monoclinic Na₃La₂YO₆ [C2/m] by ML-r2SCAN meta-GGA => m_e* 0.75 mₑ